These calculated values have been blurred a little, so none is exact

Calculations on a pair made of an O substitutional and a S substitutional in C (Fd-3m) with approximate HSE06 (remark: O_C–S_C(0) has rearranged away from the named sites; O_C–S_C(-1) has rearranged away from the named sites) yield a (0/−1) thermodynamic transition level below the conduction band edge of 1.61 eV.